Rough figures, taken from calculations and perturbed at random

diamond cubic Si, zinc–iron complex (Zn_Si–Fe_i) by approximate HSE06 => pair binding energy for neutral defects (> 0 is attractive) 1.89 eV
baddeleyite-type HfO2, barium–tin complex (BaHf–SnHf) by approximate HSE06 (remark: the host may rearrange around Ba_Hf–Sn_Hf(+1); a lower state of Ba_Hf–Sn_Hf(+1) may be missing; the host may rearrange around Ba_Hf(+1); a lower state of Ba_Hf(+1) may be missing) => pair binding energy for Fermi level at the host's own trapped hole's level (> 0 is attractive) 0.21 eV
4H-SiC, aluminum–carbon complex (AlSi–CSi) by approximate HSE06 => pair binding energy for Al_Si′ + C_Si^× ⇌ (Al_Si–C_Si)′ (> 0 is attractive) -0.16 eV
diamond-cubic Ge, arsenic–antimony complex (AsGe–SbGe) by approximate HSE06 => trap level E_t − E_v (2+/0) 0.34 eV
h-BN (No. 194), aluminum–boron complex (AlB–BN) by approximate HSE06 (remark: B_N(+1) may not be converged) => pair binding energy for Al_B^× + B_N^• + h⁺ ⇌ (Al_B–B_N)^•• (> 0 is attractive) 2.75 eV
zincblende GaAs, tellurium–hydrogen complex (Te_As–H_i) by approximate HSE06 => trap level E_t − E_v (2+/0) 0.21 eV
alpha-Al2O3, chlorine–lanthanum complex (ClO–LaAl) by approximate HSE06 (remark: Cl_O–La_Al(-1) has rearranged away from the named sites; the host may rearrange around Cl_O–La_Al(-1); the host may rearrange around Cl_O(-1)) => pair binding energy for Cl_O′ + La_Al^× ⇌ (Cl_O–La_Al)′ (> 0 is attractive) 0.72 eV
HfZrO4 (Pc), La on Zr's site next to N on O's site, an ordered alloy by approximate HSE06 => pair binding energy for neutral defects (> 0 is attractive) 1.6 eV